Machine-learning estimates, not calculations

According to ML-estimated r2SCAN+rVV10, a film of TiAl3(101) on AlPO4(10-10) (remark: this method failed a lab check: work of separation) has a work of separation of 1.09 J/m². At the ML-estimated r2SCAN+rVV10 level, a film of Cu3Al(100) on Zr(10-10) shows a work of separation of 3.43 J/m². According to ML-estimated r2SCAN+rVV10, P6222 TaGe2(10-10) on Pm-3m NiAl(110) has a work of separation of 2.96 J/m². At the ML-estimated r2SCAN+rVV10 level, a film of BaGeO3(001) on La4Ti3O12(01-12) shows a work of separation of 1.15 J/m². At the ML-estimated r2SCAN+rVV10 level, Os(0001) on PtSi(210) (MnP structure) (remark: this method has passed no lab check, and failed one on pairs that react) shows a work of separation of 3.67 J/m². According to ML-estimated r2SCAN+rVV10, a film of cubic TaN(100) on Ba3As2O8(01-12) (remark: this method failed a lab check: work of separation) has a work of separation of 1.17 J/m². According to ML-estimated r2SCAN+rVV10, a film of TiIr3(100) on V3Sb(100) has a work of separation of 5.13 J/m². According to ML-estimated r2SCAN+rVV10, the TiAl(101)–V-terminated V3Si(111) (A15 type) interface (remark: this method has passed no lab check, and failed one on pairs that react) has a work of separation of 3.7 J/m². At the ML-estimated r2SCAN+rVV10 level, the Pd(111)–MgWO4(−111) (wolframite type) interface (remark: this method failed a lab check: a work of adhesion's change between two substrates) shows a work of separation of 0.96 J/m². At the ML-estimated r2SCAN+rVV10 level, a film of Pd2Si(11-21) on Zr(0001) shows a work of separation of 3.8 J/m². According to ML-estimated r2SCAN+rVV10, a film of RbF(100) on InGaO3(0001) has a work of separation of 0.48 J/m². At the ML-estimated r2SCAN+rVV10 level, a film of Ti3Al(0001) on monoclinic MoO2(100) shows a work of separation of 3.88 J/m². At the ML-estimated r2SCAN+rVV10 level, a film of Os(10-10) on Ti3AlC(100) shows a work of separation of 5.23 J/m². According to ML-estimated r2SCAN+rVV10, a film of SrRuO3(010) on Bi2GeO5(100) (remark: this method failed a lab check: work of separation) has a work of separation of 1.87 J/m². At the ML-estimated r2SCAN+rVV10 level, a film of HfB12(100) on SiC(110) (F-43m) (remark: this method failed a lab check: work of separation) shows a work of separation of 3.85 J/m². At the ML-estimated r2SCAN+rVV10 level, Cmcm YGe3(001) on Fm-3m Co2MnGa(111) shows a work of separation of 3.6 J/m². At the ML-estimated r2SCAN+rVV10 level, a film of TaC(100) on ThN(100) shows a work of separation of 2.08 J/m². According to ML-estimated r2SCAN+rVV10, a film of TaSi2(10-10) on ThNi2(10-10) has a work of separation of 4.94 J/m². According to ML-estimated r2SCAN+rVV10, a film of CaHI(001) on GaO2H(100) has a work of separation of 0.2 J/m². According to ML-estimated r2SCAN+rVV10, P63/mcm Zr5Al3C(0001) on R-3m GaGeTe(0001) (remark: this method failed a lab check: work of separation) has a work of separation of 1.46 J/m². According to ML-estimated r2SCAN+rVV10, a film of TaRu(110) on AuSn4(001) has a work of separation of 2.61 J/m². At the ML-estimated r2SCAN+rVV10 level, the Cu(111)–LaInO3(100) (orthorhombic perovskite type) interface (remark: this method failed a lab check: a work of adhesion's change between two substrates) shows a work of separation of 1.27 J/m². At the ML-estimated r2SCAN+rVV10 level, Pm-3m AuZn(111) on P4/nmm TaMoN(001) shows a work of separation of 1.5 J/m². According to ML-estimated r2SCAN+rVV10, a film of NdCd(111) on LaMg(111) has a work of separation of 2.23 J/m².